Estimates from a network trained on simulations for materials that may not exist (not first-principles results):

When SnRhSi (space group Pnma) is calculated with ML-DFT (r2SCAN) (remark: without LO-TO splitting), the maximum zone-center phonon frequency (no LO-TO splitting) is 349 cm^-1.
When Ag2MgSiO4 (space group I-4) is calculated with ML-DFT (r2SCAN) (remark: without LO-TO splitting), the maximum zone-center phonon frequency (no LO-TO splitting) is 885 cm^-1.